# Values estimated by a neural network for possibly hypothetical materials

ML-r2SCAN+rVV10 run on monolayer arsenene on NiSi2(111) finished: unrelaxed separation energy per unit area = 0.73 J/m²
ML-r2SCAN+rVV10 run on monolayer α-In2Se3 (octahedral In down) on TaSe2 finished: unrelaxed separation energy per unit area = 0.24 J/m²
ML-r2SCAN+rVV10 run on Pb (111)/single-layer MoSSe (S side down) finished: unrelaxed separation energy per unit area = 0.46 J/m²
ML-r2SCAN+rVV10 run on monolayer MoTe2 on Ni(110) finished: unrelaxed separation energy per unit area = 1.53 J/m²
ML-r2SCAN+rVV10 run on monolayer TiS3 on Re(0001) finished: unrelaxed separation energy per unit area = 3.77 J/m²
ML-r2SCAN+rVV10 run on monolayer WS2 on Cu(110) finished: unrelaxed separation energy per unit area = 0.97 J/m²
ML-r2SCAN+rVV10 run on ZrSiTe/single-layer MoSe2 finished: unrelaxed separation energy per unit area = 0.29 J/m²
ML-r2SCAN+rVV10 run on Tl (0001)/single-layer h-BN finished: unrelaxed separation energy per unit area = 0.28 J/m²
ML-r2SCAN+rVV10 run on ZrN (100)/single-layer GaS finished: unrelaxed separation energy per unit area = 1.45 J/m²
ML-r2SCAN+rVV10 run on Sn (101)/single-layer SnO finished: unrelaxed separation energy per unit area = 0.34 J/m²
ML-r2SCAN+rVV10 run on monolayer phosphorene on Nb2CS2 finished: unrelaxed separation energy per unit area = 0.33 J/m²
ML-r2SCAN+rVV10 run on monolayer InSe on Ti(0001) finished: unrelaxed separation energy per unit area = 5.13 J/m²
ML-r2SCAN+rVV10 run on Ir (111)/single-layer HfS2 finished: unrelaxed separation energy per unit area = 1.37 J/m²
ML-r2SCAN+rVV10 run on monolayer MoSSe (S side down) on Ni(111) finished: unrelaxed separation energy per unit area = 1.48 J/m²
ML-r2SCAN+rVV10 run on Rh (111)/single-layer SnO finished: unrelaxed separation energy per unit area = 2.33 J/m²
ML-r2SCAN+rVV10 run on Au (111)/single-layer PdSe2 finished: unrelaxed separation energy per unit area = 0.83 J/m²
ML-r2SCAN+rVV10 run on NiSi2 (110)/single-layer WSe2 finished: unrelaxed separation energy per unit area = 0.37 J/m²
ML-r2SCAN+rVV10 run on Pd (100)/single-layer SnO finished: unrelaxed separation energy per unit area = 2.52 J/m²
ML-r2SCAN+rVV10 run on PdBi2/single-layer PtSe2 finished: unrelaxed separation energy per unit area = 0.43 J/m²
ML-r2SCAN+rVV10 run on 1T-TaSe2/single-layer PtSe2 finished: unrelaxed separation energy per unit area = 0.29 J/m²
ML-r2SCAN+rVV10 run on Pt (100)/single-layer BiOI finished: unrelaxed separation energy per unit area = 0.97 J/m²
ML-r2SCAN+rVV10 run on Ag (100)/single-layer GeS finished: unrelaxed separation energy per unit area = 0.82 J/m²
ML-r2SCAN+rVV10 run on PdBi2/single-layer antimonene finished: unrelaxed separation energy per unit area = 0.35 J/m²
ML-r2SCAN+rVV10 run on WSi2 (110)/single-layer PdSe2 finished: unrelaxed separation energy per unit area = 2.38 J/m²